According to ML-r²SCAN and r²SCAN+rVV10, As1 B2 Sb1 [P-4m2] has a high-frequency dielectric constant ε∞ of 10.5.
According to ML-r²SCAN+rVV10, a-Hf0.42Al0.29Y0.29Ox (remark: a learned potential made the glass) has a mass density ρm of 6.73 g cm⁻³.
According to ML-r²SCAN, rhodium germanide [P6/mmm] has a plasma energy of 5.49 eV.
At the ML-r²SCAN+rVV10 level, a neutral vacant Nb site in In1 Nb6 Sb1 [Pm-3] (at the Nb-rich extreme) shows a formation energy E_f of 2.13 eV.
According to ML-HSE06 with spin–orbit coupling, the junction between Cd0.875Mg0.125Te and MgTe grown on MgSe0.125Te0.875(110) (remark: this method failed a lab check) has a conduction band offset of MgTe with respect to Cd0.875Mg0.125Te of 0.88 eV.
At the ML-r²SCAN+rVV10 level, monolayer PtSe2 on CuZn(110) shows an unrelaxed W_sep of 0.92 J/m².
According to ML-r²SCAN, RaHfF6 [R-3] has a ΔHf of -3.92 eV/atom.
According to ML-r²SCAN, an amorphous SiO2/HfO2 stack with an oxide layer whose cations are 75% cesium and 25% technetium (remark: a learned potential made the glass; this method failed a lab check; the HfO2 is largely crystalline) has a threshold voltage shift of -1.576 V.
According to ML-r²SCAN+rVV10 with HSE06 band edges, Fd-3m ZrMo2(100) on C2/m HgCdO2(100) (remark: this method failed a lab check) has an n-SBH of -0.09 eV.
According to ML-r²SCAN+rVV10 with HSE06 band edges, CuAu(101) bonded to cubic perovskite-structured KTaO3(110) has an n-SBH of -0.17 eV.
At the ML-r²SCAN+rVV10 level, a-Si-B-O-N (cation ratio Si:B = 50:50, N/(N+O) = 0.25) (remark: a learned potential made the glass) shows a mass density ρm of 2.15 g cm⁻³.
According to ML-HSE, S vacancy in CaZn3S4 [I-42m] (remark: further charges may be stable) has a (0/-1) CTL above the VBM of 3.10 eV.
According to ML-HSE06 with spin–orbit coupling, the junction between In0.25Ga0.75As0.1875P0.8125 and In0.3125Al0.6875As grown on GaAs0.1875P0.8125(110) (remark: this method failed a lab check) has a conduction band offset of In0.3125Al0.6875As with respect to In0.25Ga0.75As0.1875P0.8125 of -0.42 eV.
According to ML-GGA-PBEsol, Pt3 Sn2 Zn4 (11-2) [Pm] has a γ_surf of 1.07 J/m².
At the ML-r²SCAN level, a neutral vacant Mg site in Mg2 Pd2 Pt1 Sc5 [P4/mbm] (at the Mg-rich extreme) shows a formation energy E_f of 1.48 eV.
At the ML-r²SCAN+rVV10 level, the LaPb3(111) [Pm-3m]/GaAs(111)B [F-43m] interface (remark: this method failed a lab check) shows a work of separation of 1.26 J/m².
At the ML-r²SCAN level, a-Ag–Hf–P (47 at.% Ag, 3 at.% Hf and 50 at.% P) (remark: a learned potential made the glass) shows a static dielectric constant of 20.9.
According to ML-r²SCAN, Al11 Na10 O22 Rb1 (010) [Cm] has a γ_surf of 1.35 J/m².
At the ML-r²SCAN level, Au3 Pd8 Rh2 Sb1 V3 Y2 [P4mm] shows a bulk modulus B0 of 152 GPa.
At the ML-r²SCAN+rVV10 with HSE06 band edges level, P6422 TaSi2(0001) on P-3m1 Li2CeN2(0001) (remark: this method failed a lab check) shows an n-SBH of 0.64 eV.
At the ML-r²SCAN+rVV10 level, Se4 V1 W1 [P-6m2] shows a ΔHf of -0.72 eV/atom.
According to an ML model of a dielectric-dependent hybrid with spin–orbit coupling, KNbO3/Y0.5Bi0.5Al0.25Sc0.75O3 on Ba0.5Pb0.5TiO3(001) (remark: this method failed a lab check) has a conduction band offset of Y0.5Bi0.5Al0.25Sc0.75O3 with respect to KNbO3 of 2.11 eV.
At the ML-r²SCAN level, Ca1 F10 Hg4 (110) [I4/m] shows a valence band maximum below the vacuum level of 7.89 eV.
According to ML-r²SCAN+rVV10, BL ZrTe2 (remark: this method failed a lab check) has a work of separation of 0.323 J/m².
At the ML-r²SCAN level, AgBiSeS [P63mc] shows an ion-clamped dielectric constant (r²SCAN) of 13.0.
According to ML-r²SCAN, a-La0.53Si0.41Sc0.06Ox (remark: a learned potential made the glass) has a per-atom formation energy of -3.44 eV/atom.
At the ML-RPBE level, the (112) surface of NdAgSb2 [P4/nmm] shows a C adsorption energy (RPBE) of 4.07 eV.
At the ML-RPBE level, Au12 Zn1 (0001) [P6_3/m] shows an O adsorption energy (RPBE) of 2.15 eV.
According to ML-r²SCAN, NbTa on amorphous ZrO2 with 4.5 O/nm² between them (remark: a learned potential made the glass; this method failed a lab check) has an effective work function of the metal on the dielectric of 3.92 eV.
According to ML-r²SCAN, the (211) surface of CuV5 [P-1] has an electron work function of 4.36 eV.
At the ML-r²SCAN+rVV10 level, germanium dissolved at low concentration in bismuth [R-3m] shows a heat of solution with respect to the pure elemental solute of 0.67 eV.
According to ML-r²SCAN with HSE06 band edges, a substitutional N impurity at the O site in Ag2 La2 O2 Se1 Te1 [P4mm] (remark: further charges may be stable) has a (0/-1) CTL above the VBM of 0.00 eV.